Surrogate-model predictions

Compound & Functional & Remark & Work of separation [J/m²] \\
\hline
film of Pb(001) on zabuyelite-type Li₂CO₃(001) & estimated r2SCAN+rVV10 & this method failed a lab check: a work of adhesion's change between two substrates & 0.34 \\
film of Ce(001) on rhombohedral MoB2-type MoB₂(10−14) & estimated r2SCAN+rVV10 & this method has passed no lab check, and failed one on pairs that react & 3.44 \\
Im-3m Ta(100) on top of P4/mmm PdHg(110) & estimated r2SCAN+rVV10 & - & 3.25 \\
I4/mcm Nb₅Ge₃(110) on top of P2/c InNbO₄(010) & estimated r2SCAN+rVV10 & this method failed a lab check: work of separation & 2.56 \\
Fd-3m LaNi2(100) on Pm-3m PrCd(100) & estimated r2SCAN+rVV10 & - & 2.29 \\
R3m NiS(10-11) on top of Cmcm LaRh(010) & estimated r2SCAN+rVV10 & - & 2.7 \\
Pm-3n Nb₃Te(111) on top of Pnnm RuP₂(010) & estimated r2SCAN+rVV10 & this method failed a lab check: work of separation & 3.19 \\
Pnma Ir₃Si₄(100) on top of Fdd2 Sr₃As₄(010) & estimated r2SCAN+rVV10 & this method failed a lab check: work of separation & 1.37 \\
Fd-3m YRh₂(111) on top of Pm-3m NdHg(110) & estimated r2SCAN+rVV10 & - & 2.79 \\
Fm-3m Co2FeGa(100) on P213 RhSi(100) & estimated r2SCAN+rVV10 & - & 3.62 \\
Cmmm BiTi₈O₇(010) on top of Fm-3m BaO(100) & estimated r2SCAN+rVV10 & this method failed a lab check: work of separation & 1.04 \\
Im-3m Li(110) on top of Cmcm CsCuO(100) & estimated r2SCAN+rVV10 & this method failed a lab check: work of separation & 0.73 \\
P63/mmc MoTe2(0001) on F-43m AgI(111)B & estimated r2SCAN+rVV10 & - & 0.24 \\
Pnma CaSnO₃(010) on top of Cmc2₁ Ca₃Ti₂O₇(100) & estimated r2SCAN+rVV10 & - & 2.94 \\
Fd-3m LaNi₂(100) on top of C2/c LuNbO₄(010) & estimated r2SCAN+rVV10 & this method failed a lab check: work of separation & 1.38 \\
Fd-3m Si(100) on top of P6₃/mmc WS₂(0001) & estimated r2SCAN+rVV10 & - & 0.52 \\
Im-3m Li(110) on top of Fm-3m K₂SnCl₆(110) & estimated r2SCAN+rVV10 & this method failed a lab check: work of separation & 2.15 \\
P6₃/mmc Nd(0001) on top of P-3m1 ZrTe₂(0001) & estimated r2SCAN+rVV10 & - & 1.47 \\
Fm-3m TiC(100) on top of Cmcm Fe₃Al₂Si₄(010) & estimated r2SCAN+rVV10 & - & 2.29 \\
P-3m1 TiSe₂(0001) on top of P4₂/mnm SnO₂(101) & estimated r2SCAN+rVV10 & this method failed a lab check: work of separation & 0.34 \\
Pm-3m RuAl(111) on top of Pnma PdSi(011) & estimated r2SCAN+rVV10 & - & 5.14 \\
Pm-3m YZn(111) on top of R-3m YOF(0001) & estimated r2SCAN+rVV10 & this method failed a lab check: work of separation & 0.82 \\
P6₃/mmc Ti₂GaN(0001) on top of P6₃/mcm Mn₅Ge₃(10-10) & estimated r2SCAN+rVV10 & - & 4 \\
P6₃/mmc Ti₂AlC(0001) on top of Fm-3m ZrB₁₂(110) & estimated r2SCAN+rVV10 & - & 5.56 \\
I4/mmm K₂HgO₂(001) on top of P6₃/mmc Li₃As(10-11) & estimated r2SCAN+rVV10 & - & 0.87 \\
Pm-3m Ti3InN(111) on Fm-3m GeTe(100) & estimated r2SCAN+rVV10 & this method failed a lab check: work of separation & 2.26 \\
I4/mmm Ba₂ZnN₂(101) on top of I4₁/amd HfSiO₄(100) & estimated r2SCAN+rVV10 & - & 0.52 \\
P4/mmm PdHg(101) on top of P3₁21 Te(10-10) & estimated r2SCAN+rVV10 & this method failed a lab check: work of separation & 0.97 \\
P-62m Pd2Si(10-10) on P4/mbm RbAlF4(100) & estimated r2SCAN+rVV10 & this method failed a lab check: work of separation & 0.4 \\
I4/mmm Ba2ZnN2(101) on P-421m BaS3(100) & estimated r2SCAN+rVV10 & - & 0.7 \\
P6₃/mmc Ru(0001) on top of R-3 CaSnO₃(01-12) & estimated r2SCAN+rVV10 & this method failed a lab check: work of separation & 1.66 \\
Im-3m Mo(110) on top of Pbcn Mo₂C(010) & estimated r2SCAN+rVV10 & - & 5.02 \\